# Approximate values from a learned model for materials that may not exist (not simulated directly)

[ML-DFT-r2SCAN] melt-quenched amorphous B-Fe (47 at.% Fe, balance B) (remark: a learned potential made the glass): E_form = 0.0 eV/atom
[ML-r2SCAN+rVV10] melt-quenched amorphous Te-Sb-As-Ge (11 at.% Sb, 8 at.% As and 5 at.% Ge, balance Te) (remark: a learned potential made the glass): E_form = 0.1 eV/atom
[ML-r2SCAN+rVV10] melt-quenched amorphous B-C-H-Hf (16 at.% C, 15 at.% H and 9 at.% Hf, balance B, ρ = 2.661 g/cm³) (remark: a learned potential made the glass): E_form = 0.1 eV/atom
[ML-r2SCAN+rVV10] amorphous Ga25P17Te58 (remark: a learned potential made the glass): E_form = -0.1 eV/atom